At the ML-r2SCAN with HSE06's shift level, amorphous Y0.46Si0.4Al0.14OxNy (N/(N+O) = 0.32) (remark: a learned potential made the glass; this method failed a lab check) shows a predicted Tauc gap of 4.51 eV.
According to ML-r2SCAN with HSE06's shift, amorphous Ca0.85La0.15O1.075 (remark: a learned potential made the glass; this method failed a lab check) has a predicted Tauc gap of 4.39 eV.
According to ML-r2SCAN with HSE06's shift, amorphous In8Sb30Se46Si16 (remark: a learned potential made the glass; this method failed a lab check) has a predicted Tauc gap of 0.83 eV.
At the ML-r2SCAN with HSE06's shift level, amorphous Ga27Ge22S45Se6 (remark: a learned potential made the glass; this method failed a lab check) shows a predicted Tauc gap of 1.37 eV.
At the ML-r2SCAN with HSE06's shift level, amorphous Al0.7W0.3OxNy (N/(N+O) = 0.4) (remark: a learned potential made the glass; this method failed a lab check) shows a predicted Tauc gap of 3.55 eV.
At the ML-r2SCAN with HSE06's shift level, amorphous Si53Sb15Se32 (remark: a learned potential made the glass; this method failed a lab check) shows a predicted Tauc gap of 1.17 eV.
At the ML-r2SCAN with HSE06's shift level, amorphous Nb2O5-K2O-MgO (27.6 mol% MgO and 24.1 mol% K2O, balance Nb2O5) (remark: a learned potential made the glass; this method failed a lab check) shows a predicted Tauc gap of 4.49 eV.
At the ML-r2SCAN with HSE06's shift level, amorphous Y0.58La0.42O1.5 (remark: a learned potential made the glass; this method failed a lab check) shows a predicted Tauc gap of 5.08 eV.
According to ML-r2SCAN with HSE06's shift, amorphous Si0.7Al0.25Sr0.05OxNy (N/(N+O) = 0.37) (remark: a learned potential made the glass; this method failed a lab check) has a predicted Tauc gap of 5.39 eV.
At the ML-r2SCAN with HSE06's shift level, amorphous Al2O3/La2O3-doped HfO2 (16.6 mol% Al2O3 and 6.1 mol% La2O3) (remark: a learned potential made the glass; this method failed a lab check) shows a predicted Tauc gap of 5.65 eV.
According to ML-r2SCAN with HSE06's shift, amorphous SiO2-Al2O3-B2O3 (21.9 mol% Al2O3 and 3.1 mol% B2O3, balance SiO2) (remark: a learned potential made the glass; this method failed a lab check) has a predicted Tauc gap of 6.61 eV.
At the ML-r2SCAN with HSE06's shift level, amorphous Nb60Al40 oxide (remark: a learned potential made the glass; this method failed a lab check) shows a predicted Tauc gap of 4.32 eV.
At the ML-r2SCAN with HSE06's shift level, amorphous Sn48Zn39In13 oxide (remark: a learned potential made the glass; this method failed a lab check) shows a predicted Tauc gap of 2.13 eV.
According to ML-r2SCAN with HSE06's shift, amorphous Ga18Si14Te68 (remark: a learned potential made the glass; this method failed a lab check) has a predicted Tauc gap of 0.92 eV.
At the ML-r2SCAN with HSE06's shift level, amorphous Ge55In3Te42 (remark: a learned potential made the glass; this method failed a lab check) shows a predicted Tauc gap of 0.33 eV.
According to ML-r2SCAN with HSE06's shift, amorphous Ga0.73Al0.15B0.12OxNy (N/(N+O) = 0.32) (remark: a learned potential made the glass; this method failed a lab check) has a predicted Tauc gap of 3.31 eV.